About these data: all values are estimated by a machine-learned model of the named method and are neither calculated nor measured. Some random noise has been added.

For the Ta(110)-on-HfO$_2$(101) (tetragonal zirconia structure) interface carrying an amount of hydrogen equivalent to 1/3 ML (remark: this method failed a lab check: a work of adhesion's change between two substrates), we find the ML-r2SCAN+rVV10 relaxed work of separation (impurity left on the energetically preferred surface) to be 2.0 J m-2.
For Zn on Zr's site next to interstitial Ag in monoclinic ZrO2 (P21/c), we find the ML-HSE pairing energy (neutral defects, isolated defects minus complex) to be 4.80 eV.
For the Sn(100)/PtSi(111) (MnP type) interface with fluorine at 0.50 monolayer coverage (remark: this method has passed no lab check, and failed one on pairs that react), the film-substrate work of separation (including relaxation, with the impurity remaining on the surface where it is more stable) at the ML-r2SCAN+rVV10 level of theory is 0.74 J m-2.
The short answer is that the ML-HSE binding energy (positive if they attract) (between neutral defects) for sulfur on the oxygen site neighboring the tantalum interstitial in anatase (TiO2) is -0.2 eV.
For AgMg(110) on CoSi$_2$(111) (fluorite type) with hydrogen at a dose of 8.2e14 cm^-2 between them (remark: this method has passed no lab check, and failed one on pairs that react), the interfacial work of separation (both surfaces relaxed, impurity retained by the one that binds it more strongly) expected from ML-r2SCAN+rVV10 is 1.4 J m-2.
Note that the ML-r2SCAN+rVV10 work of adhesion (energy per area to part the interface into relaxed surfaces, leaving the impurity where the energy is lower) for the Au(001)/SiO$_2$(101) (α-cristobalite structure) interface with a sheet density of 8.2e14 hydrogen atoms per cm² (remark: this method failed a lab check: a work of adhesion's change between two substrates) is about 0.3 J m-2.
The ML-r²SCAN result for the dopant segregation energy (best interface site relative to the semiconductor interior, negative if the interface is preferred) of an interface between amorphous Zn$_{0.7}$Zr$_{0.3}$O$_{1.3}$ and Si(100) containing an extra chlorine atom between lattice sites (remark: an idealized interface; a learned potential made the glass) is -4.10 eV.
[ML-r2SCAN+rVV10] The separation energy per unit area (after relaxation, impurity kept on the side that minimizes the energy) for the RuAl(110)/TaB(111) (CrB type) interface with chromium at an areal density of 9.8 nm^-2 (remark: this method has passed no lab check, and failed one on pairs that react) is about 4.6 J m-2.
The ML-r2SCAN+rVV10 value of the relaxed separation work for the Ta(110)-on-AlF$_3$(01$\bar{1}$2) (rhombohedral trifluoride type) interface carrying an amount of chlorine equivalent to 1.00 ML (remark: this method failed a lab check: a work of adhesion's change between two substrates) is about 0.64 J m-2.
With ML-HSE, the binding energy of the complex (positive means attraction) for neutral defects for a complex of a Ni interstitial defect and a Ta interstitial defect in A-lanthanum(III) oxide is 1.0 eV.
Within ML-HSE, the binding energy of the complex (neutral defects, energy cost of separating the pair) for the complex formed by a titanium interstitial and aluminum-site tungsten in rhombohedral LaAlO3 (R-3c, No. 167) comes to about 1.7 eV.
Question: For PdCoO$_2$(01$\bar{1}$2) (delafossite type) covered first with a sheet density of 4.4e14 carbon atoms per cm² and then with Os(0001) (remark: this method has passed no lab check, and failed one on pairs that react), what is the relaxed work of separation (cost per unit area of detaching the film, with the impurity on the more favourable face) in ML-r2SCAN+rVV10? Answer: 2.14 J m-2.
The table lists the ML-HSE binding energy of the complex (neutral defects, energy cost of separating the pair) for La on Sr's site next to Mo on Ti's site in tetragonal SrTiO3 (I4/mcm) as 2.67 eV.
[ML-r²SCAN] The solute segregation energy (energy with the dopant at its preferred interface site less that with it in the semiconductor) for the Re/Ge(100) interface with the Co_i defect (remark: an idealized interface) is -2.38 eV.
The ML-r²SCAN number for the work of adhesion (energy per area to part the interface into relaxed surfaces, leaving the impurity where the energy is lower) of Co(0001) bonded to SiO$_2$(101) (α-cristobalite structure) with aluminum at a dose of 4.9e14 cm^-2 in between (remark: not checked against measurements) is 0.60 J m-2.
The ML-HSE value of the E_b (positive if bound) for neutral pair from neutral constituents for an Au–Zn defect pair (AuAl–ZnAl) in corundum (Al2O3) is 1.3 eV.
For the Sn(100)/ZrSiO$_4$(101) (zircon type) boundary decorated with zirconium impurities at 1.2e15 cm⁻² (remark: not checked against measurements), ML-r²SCAN gives the work of separation (relaxed separated slabs minus the joined interface, per unit area, with the impurity on its preferred side) as about 1.74 J m-2.
